Surrogate-model predictions

Compound & Functional & Remark & Work of separation W$_{sep}$ [J m⁻²] \\
\hline
body-centered cubic Na(100)/orthorhombic PtGe(001) & ML-r²SCAN+rVV10 & - & 1.52 \\
Si-terminated RuSi(111) with a CoAl(110) overlayer & ML-r²SCAN+rVV10 & this method has passed no lab check, and failed one on pairs that react & 3.5 \\
β-Co(100)/rhombohedral Ni$_{3}$Se$_{2}$(11$\bar{2}$0) & ML-r²SCAN+rVV10 & - & 3.24 \\
tetragonal Ir$_{3}$Si(001)/WC-type ZrTe(10$\bar{1}$0) & ML-r²SCAN+rVV10 & - & 2.24 \\
Fm-3m Ca(110) on Fd-3m PrPt2(110) & ML-r²SCAN+rVV10 & - & 2.46 \\
P63/mmc BaAgP(10-10) on Pnma PbCl2(100) & ML-r²SCAN+rVV10 & - & 0.99 \\
tetragonal W$_{2}$B(001)/orthorhombic RuGa$_{2}$(001) & ML-r²SCAN+rVV10 & this method failed a lab check: work of separation & 4.58 \\
Cu$_{2}$O(111) with a Sb(0001) overlayer & ML-r²SCAN+rVV10 & this method failed a lab check: a work of adhesion's change between two substrates & 0.89 \\